# Approximate values from a learned model for real and hypothetical materials

Task: estimate the ML-r²SCAN result for a La2Os3Mn(10-12) slab in P63/mmc, No. 194.
Answer: E_vac − E_F 2.78 eV

Q: What does ML-r2SCAN+rVV10 give for a-SiCaON (34.6 at.% Si, 7.1 at.% Ca, 22.1 at.% O and 36.1 at.% N) (remark: a learned potential made the glass)?
A: The Young's modulus E is 154 GPa.